Machine-learning estimates, not calculations

1. GaP, -2 state of the Ni_Ga-V_Ga pair, zinc-blende: surrogate r2SCAN migration enthalpy 2.15 eV